Sr4YScAg10S12 (C2/m), S vacancy, in the growth that favours it most | ML-r²SCAN with HSE06 band edges (remark: further charges may be stable) | midgap formation energy 1.94 eV
ordered Mg2Zn3In1.2Ga0.8Te8 (Cmcm) | ML-hybrid DFT (HSE06) | predicted VBM–CBM gap 1.52 eV
Mg32Pt17 (P-4m2) | ML-DFT (r2SCAN) | shear modulus 34.4 GPa
Sr2GaPaO6(010) surface (P21/c), from the bulk band edges | ML-DFT (r2SCAN) | ionization potential 6.35 eV
phosphorene monolayer supported on In (101) | ML-r²SCAN+rVV10 | unrelaxed W_sep 0.51 J/m2
α-In2Se3 monolayer (tetrahedral In down) supported on ZrSiS | ML-r²SCAN+rVV10 with HSE06 band edges (remark: this method failed a lab check) | n-type SBH 0.77 eV
AsH4TiOF3 (Pma2) | ML-hybrid DFT (HSE06) | high-frequency dielectric constant 3.07
KFe(WO4)2 (Cc) | ML-r²SCAN+U (remark: without LO-TO splitting) | highest phonon wavenumber at q = 0 (without LO–TO splitting) 1006 cm-1
InY3N4 (Cm), In migration by the vacancy mechanism, charge: 3, path: the easiest | ML-r²SCAN on a learned potential's paths | migration energy barrier 1.62 eV
Ga2TeS2 (Cc) | ML-r²SCAN+rVV10 | CBM effective mass 0.29 m_0
Pb16PdZr12Ge3O48 (P1) | ML-DFT (r2SCAN) | formation energy per atom -2.41 eV per atom
Li2CdB4 (R-3m) | ML-DFT (r2SCAN) | shear modulus 47.2 GPa
Bi6O8Se (R-3) | ML-DFT (r2SCAN) | electronic dielectric permittivity ε_el (r2SCAN meta-GGA) 6.26
Zn3Au2Si6(100) surface (P4/mmm) | ML-DFT (r2SCAN) | E_vac − E_F 4.61 eV
LaYSiPdO6 (P-1) | ML-DFT (r2SCAN) | shear modulus 53 GPa
Pt5Te(11-1) surface (C2/m) | ML-RPBE | E_ad of N using RPBE 0.89 eV
Li5AuO4 (C2/m), T = 300 K | ML-DFT (r2SCAN) | lattice thermal conductivity κ_pure of isotopically pure material 6.8 W m-1 K-1
Ge2Ni5O5(0001) surface (P3m1) | ML-DFT (r2SCAN) | specific surface energy 0.26 J/m2
K2Dy4Cu4Te9 (C2), neutral Cu vacancy, Cu-rich | ML-DFT (r2SCAN) | E_f 0.02 eV
Ba (110)/Al-terminated γ-LiAlO2-type LiAlO2 (101) stack | ML-r²SCAN+rVV10 (remark: this method failed a lab check) | work of separation 1.72 J/m2
crystalline Nb3TiN4/amorphous HfO2 gate stack | ML-DFT (r2SCAN) (remark: a learned potential made the glass; this method failed a lab check) | effective metal work function 3.70 eV
NbMo2B4 (Immm) | ML-DFT (r2SCAN) | plasma frequency ω_p 5.98 eV
NdAlBi2 (Cmcm) | ML-r²SCAN+rVV10 | formation energy per atom -0.52 eV per atom
VCoPt3(131) surface (C2/c) | ML-DFT (r2SCAN) | E_vac − E_F 5.08 eV
BaGa(BO3)F2 (P-62c), (10-13) surface, from the bulk band edges | ML-hybrid DFT (HSE06) | ionization potential 8.46 eV
YbI2 (ytterbium(II) iodide) (P-3m1) | ML-r²SCAN+rVV10 (remark: without LO-TO splitting) | highest phonon wavenumber at q = 0 (without LO–TO splitting) 129 cm-1
SrI2·6H2O (P321) | ML-r²SCAN+rVV10 | CBM effective mass 0.38 m_0
LaCu2 on Ge(111) | ML-r²SCAN with HSE06 band edges (remark: this method failed a lab check) | n-type SBH 0.41 eV
KAg2 (P63/mmc) | ML-DFT (r2SCAN) | compression modulus 38.7 GPa
Ba2Sr14Al7B7Pt43 (P222) | ML-DFT (r2SCAN) | plasma frequency ω_p 2.51 eV
SrZnGa2S5 (P212121) | ML-DFT (r2SCAN) | hole eff. mass 2.10 m_0
Ge/ZnS1−xSex (x = 0.375) heterojunction, strained to GaAs (001) | ML-HSE06 + SOC (remark: this method failed a lab check) | CBO (ZnS0.625Se0.375 − Ge) 0.11 eV